# Neural-network predictions for possibly hypothetical materials

Task: estimate the ML-r2SCAN+rVV10 result for In(SeO3)Ta [Pbca].
Answer: vibrational free energy F_vib at T = 200 K 39.8 meV per atom

Q: What does ML-r2SCAN+rVV10 give for rubidium tribromide [I2_12_12_1]?
A: The energy spacing of the two uppermost valence bands is 0.014 eV.

Task: estimate the ML-r2SCAN+rVV10 result for GdOI [P4/nmm].
Answer: effective hole mass parallel to the ab plane 0.82 m₀

Q: What does ML-HSE06 hybrid DFT give for ordered Hf0.5Zr0.5O2 [P-1]?
A: The index of refraction is 2.11.

Q: What does ML-r2SCAN meta-GGA give for La3Au4Sn7 [C2/m]?
A: The resistivity–mean free path product along the best axis is 21.7 ×10⁻¹⁶ Ω m².

Task: estimate the ML-r2SCAN meta-GGA result for VTa2Ni9 [P4/mmm].
Answer: Fermi-level density of states 0.582 per eV per atom

Task: estimate the ML-r2SCAN with HSE06's shift result for amorphous C34B18N36Al12 at 2.329 g/cm³ (remark: a learned potential made the glass; this method failed a lab check).
Answer: RI at 633 nm 2.232

Q: What does ML-r2SCAN meta-GGA give for Ti5Sc3N [P6_3/mcm]?
A: The vibrational free energy F_vib at T = 100 K is 39.9 meV per atom.